Surrogate-model predictions

We ran ML-estimated HSE06 on the nearest-neighbour pair of interstitial O and the Zn-on-Zr substitution in Hf0.5Zr0.5O2 in hafnia's polar orthorhombic form, with Hf and Zr in alternate (001) planes (remark: shallow levels aren't counted) and found that its thermodynamic charge transition level (0/-2) from the valence band is 1.57 eV.

We ran surrogate HSE06 on B on the Ga sublattice paired with substitutional Sr on the Ga site at nearest-neighbour distance in zinc-blende GaAs and found that its reaction energy gain for B_Ga(0) + Sr_Ga(0) → B_Ga–Sr_Ga(0) is 0.48 eV.

We ran estimated HSE06 on a complex of Ge on the C site and an extra, interstitial Cl atom in C in Fd-3m (remark: shallow levels aren't counted) and found that its transition level above valence band (+1/0) is 2.88 eV.

We ran ML-predicted HSE06 on tungsten substituting for hafnium paired with an extra, interstitial copper atom in m-HfO2 and found that its charge-neutral pair binding energy is 0.96 eV.

When F on the P site next to a Na_i interstitial in zinc-blende GaP is calculated with ML-HSE06, the binding energy (attraction positive) for F_P(+2) + Na_i(+1) → F_P–Na_i(+3) is -0.54 eV.

When the Cl_O-V_Si complex in zircon-type HfSiO4 is calculated with surrogate HSE06, the binding energy (positive if they attract) (between neutral defects) is 7.83 eV.

When a nearest-neighbor pair of scandium on the gallium site and hafnium in place of one gallium atom in β-Ga2O3 is calculated with ML-predicted HSE06, the Fermi-level-dependent binding energy at the host's own trapped hole's level is 0.09 eV.

When substitutional Al on the Ce site with the Al-on-Ce substitution as its nearest neighbour in ceria (CeO2) in Fm-3m is calculated with ML-predicted HSE06, the binding energy at E_F = mid-gap is 0.21 eV.